Formula & Functional & Remark & Mean bond distance [Å] \\
\hline
amorphous Ge13As13Te65Se9 & ML-r2SCAN+rVV10 & a learned potential made the glass & 2.657 \\
amorphous 90BaO·10HfO2 & ML-r2SCAN+rVV10 & a learned potential made the glass & 2.623 \\
amorphous 87Ta2O5·8B2O3·5Al2O3 & ML-r2SCAN+rVV10 & a learned potential made the glass & 1.919 \\
amorphous Zr66Ba34 oxide & ML-r2SCAN+rVV10 & a learned potential made the glass & 2.371 \\
amorphous Al0.75Hf0.15Sr0.1O0.715N0.54 & ML-r2SCAN+rVV10 & a learned potential made the glass & 2.011 \\
amorphous Zr22Te47Se31 & ML-r2SCAN+rVV10 & a learned potential made the glass & 2.654 \\
amorphous Y0.69Si0.31O0.599N0.704 & ML-r2SCAN+rVV10 & a learned potential made the glass & 2.202 \\
amorphous Y34B55Te11 & ML-r2SCAN & a learned potential made the glass & 2.671 \\